# Surrogate-model predictions for materials that may not exist

Task: estimate the ML-r2SCAN+rVV10 result for Cu(111)/TiB(210) (remark: this method failed a lab check).
Answer: work of separation W_sep 3.61 J/m^2